Q: What does ML-r²SCAN+rVV10 and r²SCAN give for InNSeS3 [P1]?
A: The maximum polar LO phonon wavenumber is 1117 cm⁻¹.

Q: What does ML-r²SCAN+rVV10 and r²SCAN give for RbErSiS4 [Imm2]?
A: The maximum polar LO phonon wavenumber is 597 cm⁻¹.

Q: What does ML-r²SCAN and r²SCAN+rVV10 give for HfW2O8 [P-3m1]?
A: The maximum polar LO phonon wavenumber is 1041 cm⁻¹.

Task: estimate the ML-r²SCAN and r²SCAN+rVV10 result for Rb2As3 [Fmmm].
Answer: maximum polar LO phonon wavenumber 270 cm⁻¹

Task: estimate the ML-r²SCAN+rVV10 and r²SCAN result for CdSiS [R-3m].
Answer: maximum polar LO phonon wavenumber 470 cm⁻¹

Q: What does ML-r²SCAN+rVV10 and r²SCAN give for Ag4Te3As4Se3S2 [C2/c]?
A: The maximum polar LO phonon wavenumber is 334 cm⁻¹.

Task: estimate the ML-r2SCAN meta-GGA result for MgGa2GeO6 [P-1].
Answer: maximum polar LO phonon wavenumber 854 cm⁻¹

Q: What does ML-r2SCAN meta-GGA give for AgScSeS [C2/m]?
A: The maximum polar LO phonon wavenumber is 341 cm⁻¹.

Task: estimate the ML-r²SCAN+rVV10 and r²SCAN result for Cs2MoO2Se2 [P21/c].
Answer: maximum polar LO phonon wavenumber 915 cm⁻¹

Task: estimate the ML-r2SCAN meta-GGA result for sodium zinc tin oxide (Na2ZnSn2O6) [Fdd2].
Answer: maximum polar LO phonon wavenumber 684 cm⁻¹

Q: What does ML-r²SCAN and r²SCAN+rVV10 give for RbSeH [P2_1/m]?
A: The maximum polar LO phonon wavenumber is 2114 cm⁻¹.

Q: What does ML-r²SCAN+U and HSE06 give for Lu4FeCoPd2O12 [P2_1/c]?
A: The maximum polar LO phonon wavenumber is 676 cm⁻¹.

Q: What does ML-r2SCAN meta-GGA give for Ba2CaB6O12 [R-3c]?
A: The maximum polar LO phonon wavenumber is 1553 cm⁻¹.

Q: What does ML-r2SCAN meta-GGA give for Ba2AsPH4O6 [P-1]?
A: The maximum polar LO phonon wavenumber is 3019 cm⁻¹.

Q: What does ML-r2SCAN meta-GGA give for Cs2ZnGe2O6 [Fdd2]?
A: The maximum polar LO phonon wavenumber is 850 cm⁻¹.

Q: What does ML-r²SCAN+rVV10 and r²SCAN give for ruthenium chromium oxide (RuCr2O8) [C2/m]?
A: The maximum polar LO phonon wavenumber is 1060 cm⁻¹.

Task: estimate the ML-r²SCAN and r²SCAN+rVV10 result for bismuth indium selenide (BiInSe3) [P4_2/nmc].
Answer: maximum polar LO phonon wavenumber 230 cm⁻¹

Q: What does ML-r2SCAN meta-GGA give for RbGaSi3O8 [P-1]?
A: The maximum polar LO phonon wavenumber is 1203 cm⁻¹.

Task: estimate the ML-r2SCAN meta-GGA result for Y3O4F [R-3m].
Answer: maximum polar LO phonon wavenumber 646 cm⁻¹

Q: What does ML-r2SCAN meta-GGA give for strontium magnesium oxide (SrMgO2) [Pnma]?
A: The maximum polar LO phonon wavenumber is 688 cm⁻¹.

Task: estimate the ML-r²SCAN+rVV10 and r²SCAN result for Mg2CrSbSe7 [C2/m].
Answer: maximum polar LO phonon wavenumber 297 cm⁻¹

Q: What does ML-r2SCAN meta-GGA give for K2Ca2Si3O9 [Pc]?
A: The maximum polar LO phonon wavenumber is 1096 cm⁻¹.

Task: estimate the ML-r²SCAN+rVV10 and r²SCAN result for GaSiSe3 [R-3].
Answer: maximum polar LO phonon wavenumber 473 cm⁻¹

Q: What does ML-r2SCAN meta-GGA give for AgBS2 [I-42d]?
A: The maximum polar LO phonon wavenumber is 682 cm⁻¹.